Values estimated by a neural network for known or invented materials (not simulated directly)

Calculations on BeMgSn₂As₄ [I-4] (calculated at 300 K) with ML-r²SCAN+rVV10 yield an isotopically pure lattice thermal conductivity of 16.8 W m⁻¹ K⁻¹.
Calculations on RbLi2Sb [Fm-3m] with ML-r²SCAN+rVV10 yield a r2SCAN-BTE orientationally averaged lattice thermal conductivity at 300 K in the isotopically pure limit of 2.49 W m⁻¹ K⁻¹.
Calculations on C₄H₁₂I₅N [C2/c] with ML-r²SCAN+rVV10 yield a r2SCAN-BTE orientationally averaged lattice thermal conductivity at 300 K in the isotopically pure limit of 0.80 W m⁻¹ K⁻¹.
With ML-r2SCAN, we obtain for MgGaRhS4 [Imma] (at 300 K) an isotopically pure lattice thermal conductivity of 15.2 W m⁻¹ K⁻¹.
Calculations on Bi2FeF8 [C2/m] (at 300 K) with ML-r²SCAN+U yield an isotopically pure lattice thermal conductivity of 1.46 W m⁻¹ K⁻¹.
With ML-r2SCAN, we obtain for Zn₂MgMoO₆ [Fm-3m] (calculated at 300 K) an isotopically pure lattice thermal conductivity of 2.79 W m⁻¹ K⁻¹.
Calculations on Zn₂O(PuO₃) [P2₁3] (temperature: 300) with ML-r2SCAN yield a r2SCAN-BTE orientationally averaged lattice thermal conductivity at 300 K in the isotopically pure limit of 3.20 W m⁻¹ K⁻¹.
Calculations on YMg3N3 [R-3m] (at 300 K) with ML-r2SCAN yield an isotopically pure lattice thermal conductivity of 10.5 W m⁻¹ K⁻¹.